Properties predicted by machine learning for materials that may not exist (not simulated directly):

[ML-PBEsol] Ti₂Ge₂C in No. 194: estimated band gap = 0.00 eV
[ML-r2SCAN] Li₂NdHoSn₄ in No. 15, (10-1)-oriented surface: surface energy σ = 0.70 J m-2
[ML-r2SCAN+rVV10] monolayer WSi₂N₄/TaC(100): unrelaxed work of adhesion = 0.44 J m-2
[ML-HSE06 with spin–orbit coupling] Si₁₋ₓGeₓ (x = 0.03125)–Si₁₋ₓGeₓ (x = 0.75) heterointerface (substrate: GaAs(001)) (remark: this method failed a lab check): Ev(Si₀.₉₆₈₇₅Ge₀.₀₃₁₂₅) - Ev(Si₀.₂₅Ge₀.₇₅) = -0.37 eV
[an ML model of a learned potential] a-S₅₅Ge₃₂Si₁₃: density (d) = 2.78 g cm⁻³
[ML-HSE06] MgBeNp₂Se₈ in No. 2: estimated band gap = 0.83 eV
[ML-r2SCAN] Ba₁₀Sr₃InBi₃Sb₆ in No. 64: formation energy = -1.21 eV atom⁻¹
[ML-r2SCAN+rVV10] In₄BiAs₃ in No. 215: orientation-averaged linear expansion coefficient α(300 K) = 5.4 ppm/°C
[ML-HSE06] SrScSbO₆ in No. 163: estimated band gap = 3.06 eV
[ML-r2SCAN] M'-ErTaO₄ (remark: without LO-TO splitting): highest Γ-point phonon frequency = 820 cm-1
[ML-r2SCAN] Mn₂Ge₃Pt₄S₁₂ in No. 111: shear elastic modulus = 21.9 GPa
[ML-HSE06] Ca₅Zn₄V₆O₂₄ in No. 98: estimated band gap = 4.42 eV
[ML-r2SCAN+rVV10] TiAl(101) (P4/mmm) on top of Cu₂CdSiSe₄(110) (Pmn2₁) (remark: this method failed a lab check): ideal work of separation = 1.48 J m-2
[ML-r2SCAN] Ce₇Y₃Pd₂PtN₅ in No. 14: ħω_p = 1.55 eV
[ML-r2SCAN] Rb3NaCd2H8 in P-3m1: electron band mass = 0.53 mₑ
[ML-r2SCAN+rVV10] a-Se₆₇Ge₂₄As₉ (remark: a learned potential made the glass): mass per unit volume = 4.15 g cm⁻³